Estimated by a model fitted to DFT

Formula, Symmetry, System, Theory, Remark, Result
MgO, Fm-3m, "As substituting for O paired with an extra, interstitial Co atom", estimated HSE06, shallow levels aren't counted, location of ε(+4/+3) above the valence band edge 0.58 eV
β-Ga2O3, -, one N atom in an interstitial position in the first coordination shell of the Ga_i defect, ML-estimated HSE06, shallow levels aren't counted, position of the +4/+2 level above the VBM 1.05 eV
wurtzite AlN, -, single C atom replacing Al and C substituting for N on neighbouring sites, ML-estimated HSE06, shallow levels aren't counted, thermodynamic +1/0 level above the valence band 1.14 eV
monoclinic HfO2, -, "substitutional Re on the Hf sublattice next to an extra, interstitial K atom", ML-predicted HSE06, shallow levels aren't counted, -1/-2 charge-state transition energy above the VBM 5.39 eV
sapphire (Al2O3), -, Li on the Al site beside C substituting for Al, estimated HSE06, shallow levels aren't counted, thermodynamic charge transition level (-2/-3) from the valence band 5.87 eV
BN, F-43m, one C atom in place of a host N atom paired with Ti substituting for B at nearest-neighbour distance, ML-predicted HSE06, shallow levels aren't counted, 0/-1 thermodynamic level (from VBM) 5.06 eV
β-Si3N4, -, Hf at a Si site beside Ga on the N site, ML-HSE06, shallow levels aren't counted, transition level above valence band (+3/+2) 0.2 eV
zinc-blende SiGe, -, "Ag_Si substitutional defect next to substitutional Mg on the Si site, an ordered alloy", ML-estimated HSE06, shallow levels aren't counted, transition level above valence band (0/-1) 0.19 eV
monoclinic ZrO2, -, complex of F replacing an O atom and W substituting for Zr, ML-estimated HSE06, shallow levels aren't counted, transition level above valence band (+1/0) 4.5 eV
zinc-blende CdTe, -, bromine substituting for tellurium beside boron replacing a cadmium atom, ML-HSE06, shallow levels aren't counted, ε(+1/0) − E_V 1.35 eV
Si2N2O, Cmc21, interstitial Cl atom with B on the Si sublattice as its nearest neighbour, ML-estimated HSE06, shallow levels aren't counted, ε(-1/-2) − E_V 3.88 eV
zinc-blende GaAs, F-43m, interstitial C atom paired with the Be-on-Ga substitution at nearest-neighbour distance, ML-predicted HSE06, shallow levels aren't counted, transition level above valence band (0/-1) 0.66 eV
alpha-quartz SiO2, P3221, complex of Be in place of one Si atom and a Mg atom occupying a Si site, ML-HSE06, shallow levels aren't counted, ε(-2/-3) − E_V 4.67 eV
HfZrO4, Pc, "In_Zr substitution paired with Ta substituting for Hf, an ordered alloy", ML-estimated HSE06, shallow levels aren't counted, thermodynamic -1/-2 level above the valence band 5.21 eV
silicon, -, nearest-neighbor pair of a lithium interstitial and palladium substituting for silicon, ML-predicted HSE06, shallow levels aren't counted, energy of the +1/0 transition above the valence band top 0.49 eV
cubic BAs, F-43m, F_As-N_As pair, ML-predicted HSE06, shallow levels aren't counted, thermodynamic +1/0 level above the valence band 0.81 eV